These calculated values have been blurred a little, so none is exact

* α-Al2O3 (space group R-3c), Ga on Al's site next to interstitial O: approximate HSE06 (remark: some electrons of Ga_Al–O_i(-4) may be the host's own; Ga_Al–O_i(-4) may not be converged) (2-/4-) defect level above the top of the valence band 7.17 eV